ML estimates for materials that may not exist.

ML-r²SCAN gives AuGa2Te4 (P-42m) a heat of formation of -0.3 eV atom⁻¹.

ML-r²SCAN+rVV10 predicts that CsMg4P3 (R-3m) has a hole mass of 1.1 m₀.

an ML model of a learned potential gives amorphous Mg69Si29Nd2 oxide a volumetric mass density of 2.9 g/cm^3.

ML-r²SCAN+U gives SrWF6 (P-1) (remark: without LO-TO splitting) a maximum zone-center phonon frequency (no LO-TO splitting) of 621 cm^-1.